Within ML-r2SCAN+rVV10 shifted to the HSE06 gap, RbBiCdBr6 (P312) is found to have a direct absorption at 589 nm of 0.0 per μm. Cs2VOF5 (I4mm) was studied in ML-r2SCAN shifted to the HSE06 gap, where its direct absorption at 589 nm equals 0.0 per μm. Within ML-r2SCAN+rVV10 shifted to the HSE06 gap, NbNOF6 (I2_13) is found to have a direct absorption at 589 nm of 0.0 per μm. YHSe (F-43m) was studied in ML-r2SCAN shifted to the HSE06 gap, where its direct absorption at 589 nm equals 0.0 per μm. P4N3F11 (R3) was studied in ML-r2SCAN+rVV10 shifted to the HSE06 gap, where its direct absorption at 589 nm equals 0.0 per μm. KV(HF2)F4 (P-1) was studied in ML-r2SCAN shifted to the HSE06 gap, where its direct absorption at 589 nm equals 0.0 per μm. Within ML-r2SCAN+rVV10 shifted to the HSE06 gap, Ca3GeO (Imma) is found to have a direct absorption at 589 nm of 26.9 per μm. K3Se3Cl (Amm2) was studied in ML-r2SCAN+rVV10 shifted to the HSE06 gap, where its direct absorption at 589 nm equals 0.1 per μm. RbGdS2 (R-3m) was studied in ML-r2SCAN+rVV10 shifted to the HSE06 gap, where its direct absorption at 589 nm equals 0.0 per μm. Mg2Sc3Rh3S14 (P2/c) was studied in ML-r2SCAN shifted to the HSE06 gap, where its direct absorption at 589 nm equals 15.6 per μm. Within ML-r2SCAN shifted to the HSE06 gap, CaGe(ScO3)2 (R-3) is found to have a direct absorption at 589 nm of 0.0 per μm. Within ML-r2SCAN shifted to the HSE06 gap, GdYV2O8 (I-4m2) is found to have a direct absorption at 589 nm of 0.0 per μm. Sr2Y2O5 (P-3m1) was studied in ML-r2SCAN shifted to the HSE06 gap, where its direct absorption at 589 nm equals 0.0 per μm. Within ML-r2SCAN+rVV10 shifted to the HSE06 gap, GaPuI6 (C2/m) is found to have a direct absorption at 589 nm of 1.0 per μm. Within ML-r2SCAN shifted to the HSE06 gap, LaSc3In4O12 (Pbca) is found to have a direct absorption at 589 nm of 0.0 per μm. Cu6TiWS8 (F-43m) was studied in ML-r2SCAN+rVV10 shifted to the HSE06 gap, where its direct absorption at 589 nm equals 0.0 per μm. BTiTaO6 (P-31c) was studied in ML-r2SCAN shifted to the HSE06 gap+SOC, where its direct absorption at 589 nm equals 0.0 per μm. Tl2PaI2Br4 (C2/m) was studied in ML-r2SCAN+rVV10 shifted to the HSE06 gap, where its direct absorption at 589 nm equals 0.0 per μm. Within ML-r2SCAN+U+rVV10 shifted to the HSE06 gap, Cs2KMoF6 (Fm-3m) is found to have a direct absorption at 589 nm of 0.0 per μm. Within ML-r2SCAN+rVV10 shifted to the HSE06 gap, Y2O2IBr (P4mm) is found to have a direct absorption at 589 nm of 0.0 per μm. SnY4Si5O17 (P21/m) was studied in ML-r2SCAN shifted to the HSE06 gap, where its direct absorption at 589 nm equals 0.0 per μm. Within ML-r2SCAN shifted to the HSE06 gap, MgZrMo3O12 (Pna21) is found to have a direct absorption at 589 nm of 0.0 per μm. Within ML-r2SCAN shifted to the HSE06 gap, PbBi2Ta2O9 (Cmcm) is found to have a direct absorption at 589 nm of 0.0 per μm. LaYSiGeO7 (Pm) was studied in ML-r2SCAN shifted to the HSE06 gap, where its direct absorption at 589 nm equals 0.0 per μm.